orthorhombic AuSn₄(001)/cubic Li₂Se(110) interface by ML-r2SCAN+rVV10 (remark: this method failed a lab check) -> W_sep 0.45 J/m^2
tetragonal Ba₂PbO₄(110)/4H SiC(10-10) interface by ML-r2SCAN+rVV10 (remark: this method failed a lab check) -> W_sep 2.74 J/m^2
tetragonal Sn(101)/hexagonal CdSe(11-20) interface by ML-r2SCAN+rVV10 (remark: this method failed a lab check) -> W_sep 0.53 J/m^2
rhombohedral RbTbSe₂(0001)/B3 AlSb(110) interface by ML-r2SCAN+rVV10 (remark: this method failed a lab check) -> W_sep 0.23 J/m^2
hexagonal AlN(10-10)/rhombohedral Th₃N₄(0001) interface, coincidence cell 2 by ML-r2SCAN+rVV10 (remark: this method failed a lab check) -> W_sep 2.06 J/m^2
hexagonal CuAlO₂(10-10)/tetragonal SnO₂(110) interface, coincidence cell 2 by ML-r2SCAN+rVV10 (remark: this method failed a lab check) -> W_sep 1.09 J/m^2
GdFeO3-type SrRuO₃(010)/tetragonal Nb₅Se₄(110) interface by ML-r2SCAN+rVV10 (remark: this method failed a lab check) -> W_sep 2.20 J/m^2
hexagonal Re(10-11)/orthorhombic Ru₅Si₃(010) interface by ML-r2SCAN+rVV10 (remark: this method failed a lab check) -> W_sep 5.57 J/m^2
orthorhombic LaLuO₃(100)/orthorhombic TiSi(001) interface by ML-r2SCAN+rVV10 (remark: this method failed a lab check) -> W_sep 1.77 J/m^2
I-43d Cu15Si4(100) on P63/mmc Ru(0001), fit 2 by ML-r2SCAN+rVV10 (remark: this method failed a lab check) -> W_sep 3.98 J/m^2
δ-TaNi₃(100)/cubic CoSi(100) interface by ML-r2SCAN+rVV10 (remark: this method failed a lab check) -> W_sep 4.26 J/m^2
cubic Laves phase LuIr₂(110)/body-centered cubic W(110) interface, coincidence cell 2 by ML-r2SCAN+rVV10 (remark: this method failed a lab check) -> W_sep 5.26 J/m^2
face-centered cubic Al(100)/cubic GaP(110) interface by ML-r2SCAN+rVV10 (remark: this method failed a lab check) -> W_sep 1.11 J/m^2
L-Mg₂NF(001)/monoclinic HfSe₃(001) interface by ML-r2SCAN+rVV10 (remark: this method failed a lab check) -> W_sep 0.46 J/m^2
hexagonal LaCu₂(0001)/rhombohedral KSmS₂(10-11) interface by ML-r2SCAN+rVV10 (remark: this method failed a lab check) -> W_sep 0.99 J/m^2
orthorhombic LaRh(010)/monoclinic TaSe₃(10-1) interface by ML-r2SCAN+rVV10 (remark: this method failed a lab check) -> W_sep 1.59 J/m^2
hexagonal MoS₂(0001)/A15 W(100) interface by ML-r2SCAN+rVV10 (remark: this method failed a lab check) -> W_sep 1.76 J/m^2
Immm LiC(011) on F-43m AlAs(110) by ML-r2SCAN+rVV10 (remark: this method failed a lab check) -> W_sep 0.65 J/m^2
R-3m RbNdSe2(0001) on Pnma Ni2Si(001) by ML-r2SCAN+rVV10 (remark: this method failed a lab check) -> W_sep 0.39 J/m^2
B1 LaBi(100)/face-centered cubic Pd(110) interface by ML-r2SCAN+rVV10 (remark: this method failed a lab check) -> W_sep 2.89 J/m^2
cubic NiAl(110)/tetragonal In₂S₃(001) interface by ML-r2SCAN+rVV10 (remark: this method failed a lab check) -> W_sep 1.13 J/m^2
monoclinic Al₂O₃(100)/trigonal Nd₂O₂S(0001) interface by ML-r2SCAN+rVV10 (remark: this method failed a lab check) -> W_sep 1.04 J/m^2
I4/mmm OsAl2(110) on Cm AlGa3N4(010) [wurtzite (11-20)] by ML-r2SCAN+rVV10 (remark: this method failed a lab check) -> W_sep 2.11 J/m^2
3C-Ag(111)/tetragonal CuInSe₂(101) interface by ML-r2SCAN+rVV10 (remark: this method failed a lab check) -> W_sep 1.02 J/m^2
hexagonal Hf(10-10)/tetragonal GeO₂(100) interface, coincidence cell 2 by ML-r2SCAN+rVV10 (remark: this method failed a lab check) -> W_sep 5.06 J/m^2
fcc Cu(111)/cubic CaS(100) interface by ML-r2SCAN+rVV10 (remark: this method failed a lab check) -> W_sep 0.93 J/m^2
NaCl-type InTe(111)/orthorhombic Ba₂In₂O₅(100) interface by ML-r2SCAN+rVV10 (remark: this method failed a lab check) -> W_sep 1.76 J/m^2
MgCu2-type YPt₂(111)/orthorhombic Sb₂S₃(100) interface by ML-r2SCAN+rVV10 (remark: this method failed a lab check) -> W_sep 2.48 J/m^2
CrSi2-type NbGe₂(0001)/cubic PtP₂(100) interface by ML-r2SCAN+rVV10 (remark: this method failed a lab check) -> W_sep 2.58 J/m^2
Pmmn Ag3Sn(001) on R-3 MgPSe3(0001) by ML-r2SCAN+rVV10 (remark: this method failed a lab check) -> W_sep 0.34 J/m^2
Fm-3m BaF2(110) on I4/mcm Cr5B3(001) by ML-r2SCAN+rVV10 (remark: this method failed a lab check) -> W_sep 1.18 J/m^2
hexagonal Hf₅Al₃N(10-10)/L12-ordered CuAu₃(111) interface by ML-r2SCAN+rVV10 (remark: this method failed a lab check) -> W_sep 3.35 J/m^2